Estimated by a model fitted to DFT

tetragonal CoSn₂(100) covered by CsCl-type ErMg(111) was studied in ML-r2SCAN+rVV10, where its separation work equals 2.66 J/m2. Within ML-r2SCAN+rVV10, tetragonal LaCuOS(101) covered by face-centered cubic Au(111) (remark: this method failed a lab check: work of separation) is found to have a separation work of 0.97 J/m2. face-centered cubic Pb(110) covered by D03 Fe₃Si(110) was studied in ML-r2SCAN+rVV10, where its separation work equals 1.88 J/m2. pyrochlore Gd₂Ti₂O₇(110) covered by tetragonal TaAs(001) was studied in ML-r2SCAN+rVV10 (remark: this method failed a lab check: work of separation), where its separation work equals 1.3 J/m2. Within ML-r2SCAN+rVV10, FeSi-type PdGa(110) covered by trigonal SiTe₂(101̄0) is found to have a separation work of 1.38 J/m2. Within ML-r2SCAN+rVV10, rhombohedral HgIn(101̄4) covered by A15 W(111) is found to have a separation work of 3.19 J/m2. cubic Si(111) covered by α-Ga(001) was studied in ML-r2SCAN+rVV10 (remark: this method failed a lab check: work of separation), where its separation work equals 1.97 J/m2. Cr(110) on Ta3N5(011) (pseudobrookite structure) was studied in ML-r2SCAN+rVV10 (remark: this method failed its lab check), where its ideal work of separation (W_sep) equals 2.5 J/m2. tetragonal BaMoO₄(112) covered by orthorhombic GaO₂H(100) was studied in ML-r2SCAN+rVV10, where its separation work equals 0.69 J/m2. Within ML-r2SCAN+rVV10, orthorhombic BaAg₂(112) covered by face-centered cubic Rh(100) is found to have a separation work of 2.85 J/m2. body-centered cubic Ta(110) covered by hexagonal ZrB₂(0001) was studied in ML-r2SCAN+rVV10, where its separation work equals 6.02 J/m2. hexagonal ScAl₃C₃(0001) covered by trigonal HfTe₂(0001) was studied in ML-r2SCAN+rVV10 (remark: this method failed a lab check: work of separation), where its separation work equals 1.26 J/m2.